{"formula": "rhombohedral NaErS2(10-14) grown on trigonal SiO2(10-10)", "xc": "ML-r2SCAN+rVV10 with HSE06 band edges", "remark": "4f levels left out", "valence offset (film less substrate) [eV]": 2.55}
{"formula": "cubic InSb(110) grown on rhombohedral Y6WO12(11-20)", "xc": "ML-r2SCAN+rVV10 with HSE06 band edges", "valence offset (film less substrate) [eV]": 2.29}
{"formula": "cubic PbS(100) grown on orthorhombic BaB2Se6(001)", "xc": "ML-r2SCAN+rVV10 with HSE06 band edges", "valence offset (film less substrate) [eV]": 1.64}
{"formula": "pyroxene-type BiGaO3(010) grown on cubic SrF2(111), coincidence cell 2", "xc": "ML-r2SCAN+rVV10 with HSE06 band edges", "valence offset (film less substrate) [eV]": 4.03}
{"formula": "rhombohedral BaSnF6(01-12) grown on cubic CaSnO3(110)", "xc": "ML-r2SCAN+rVV10 with HSE06 band edges", "valence offset (film less substrate) [eV]": -3.39}
{"formula": "cubic GaAs(110) grown on orthorhombic ZnGeN2(010)", "xc": "ML-r2SCAN+rVV10 with HSE06 band edges", "valence offset (film less substrate) [eV]": 1.63}
{"formula": "zircon-type HfSiO4(101) grown on hexagonal InGaO3(10-12)", "xc": "ML-r2SCAN+rVV10 with HSE06 band edges", "valence offset (film less substrate) [eV]": 0.47}
{"formula": "cubic GaAs(111)B grown on cubic Si(111)", "xc": "ML-r2SCAN+rVV10 with HSE06 band edges", "valence offset (film less substrate) [eV]": 0.14}
{"formula": "orthorhombic InPO4(010) grown on tetragonal Si3Ge(110) [diamond structure (100)]", "xc": "ML-r2SCAN+rVV10 with HSE06 band edges", "valence offset (film less substrate) [eV]": -2.97}
{"formula": "tetragonal Bi2O2Se(103) grown on tetragonal CuInS2(110)", "xc": "ML-r2SCAN+rVV10 with HSE06 band edges", "valence offset (film less substrate) [eV]": -0.48}
{"formula": "R-3m BaTiF6(10-10) on Cmce BaSiN2(010)", "xc": "ML-r2SCAN+rVV10 with HSE06 band edges", "valence offset (film less substrate) [eV]": -5.79}
{"formula": "cubic CdS(110) grown on orthorhombic V2MoO8(100)", "xc": "ML-r2SCAN+rVV10 with HSE06 band edges", "valence offset (film less substrate) [eV]": 1.08}
{"formula": "hexagonal GaN(11-20) grown on orthorhombic Ba2ZnBi2(010)", "xc": "ML-r2SCAN+rVV10 with HSE06 band edges", "valence offset (film less substrate) [eV]": -2.44}
{"formula": "tetragonal Sr2ZnN2(001) grown on orthorhombic perovskite BaTiO3(010)", "xc": "ML-r2SCAN+rVV10 with HSE06 band edges", "valence offset (film less substrate) [eV]": 2.88}
{"formula": "Ia-3 Sc2O3(110) on I41/a CaWO4(112)", "xc": "ML-r2SCAN+rVV10 with HSE06 band edges", "valence offset (film less substrate) [eV]": 0.88}
{"formula": "cubic CdSe(100) grown on cubic CaS(100)", "xc": "ML-r2SCAN+rVV10 with HSE06 band edges", "valence offset (film less substrate) [eV]": 0.76}
{"formula": "zircon-type ZrSiO4(100) grown on orthorhombic BaPdS2(110)", "xc": "ML-r2SCAN+rVV10 with HSE06 band edges", "valence offset (film less substrate) [eV]": -3.96}
{"formula": "trigonal BaMg2Bi2(10-11) grown on cubic SrTiO3(100)", "xc": "ML-r2SCAN+rVV10 with HSE06 band edges", "valence offset (film less substrate) [eV]": 3.73}
{"formula": "cubic ZnGa2O4(100) grown on cubic SrTe(100)", "xc": "ML-r2SCAN+rVV10 with HSE06 band edges", "valence offset (film less substrate) [eV]": -3.17}
{"formula": "monoclinic BiVO4(010) grown on rhombohedral IrF3(01-12)", "xc": "ML-r2SCAN+rVV10 with HSE06 band edges", "valence offset (film less substrate) [eV]": -1.33}
{"formula": "tetragonal Ba2OTe(001) grown on monoclinic Ba2TiO4(10-1)", "xc": "ML-r2SCAN+rVV10 with HSE06 band edges", "valence offset (film less substrate) [eV]": 2.30}
{"formula": "orthorhombic BaCl2(001) grown on orthorhombic Ca2Si(100)", "xc": "ML-r2SCAN+rVV10 with HSE06 band edges", "valence offset (film less substrate) [eV]": -5.00}
{"formula": "orthorhombic Sb2Se3(100) grown on tetragonal SnO2(101)", "xc": "ML-r2SCAN+rVV10 with HSE06 band edges", "valence offset (film less substrate) [eV]": 2.32}
{"formula": "2H delafossite AgAlO2(10-10) grown on rhombohedral IrF3(10-14)", "xc": "ML-r2SCAN+rVV10 with HSE06 band edges", "valence offset (film less substrate) [eV]": -0.68}